# Neural-network predictions for real and hypothetical materials

an ML model of a dielectric-dependent hybrid + spin-orbit coupling run on interface of KNb0.75Ta0.25O3 with Sr0.5Ba0.5HfO3 (substrate: NdScO3(001)) (remark: this method failed a lab check) finished: E_c(Ba0.5Sr0.5HfO3) - E_c(KTa0.25Nb0.75O3) = 2.61 eV